Properties predicted by machine learning for real and hypothetical materials (not first-principles results)

We ran ML-r²SCAN+rVV10 with HSE06 band edges on Mg at the Al position in ordered Ga0.5Al0.5Sb (P-4m2) (remark: further charges may be stable) and found that its E(-/0) - E_VBM is 0.0 eV. When a N vacancy in Li2SnN2 (I4/mmm) is calculated with ML-DD-RSH-CAM (remark: further charges may be stable), the E(-/0) - E_VBM is 2.8 eV.